Estimates, from a fitted model

For each compound: ML-estimated thermal conductivity [W/(m K)]; ML-estimated heat of formation [eV/at.]; ML-estimated incompressibility [GPa]; ML-estimated shear modulus [GPa]; ML-estimated hardness [gigapascals]
Pb1.97Mg0.03SiO4 is 1.45, -2.04, 43.2, 25.6, 3.8
F6Ge2NiO6S2 is 2.58, -1.87, 27.8, 21.4, 3.4
KTi2SbS6 is 0.92, -1.17, 28.1, 17.2, 1.7
Al0.3PPt0.7Sc is 5.8, -1.31, 145, 54, 6.9
calcium platinum arsenide CaPt3As (space group P4/nmm) is 10.7, -0.76, 131, 48.8, 4.2
sodium praseodymium titanium oxide NaPrTi2O6 (space group R-3c) is 2.21, -3.31, 163, 95, 9
tungsten tin sulfide W0.5Sn0.5S2 is 2.86, -0.54, 38.3, 22.9, 2.2
DyGa4P is 17.1, -0.52, 76, 42.6, 3.9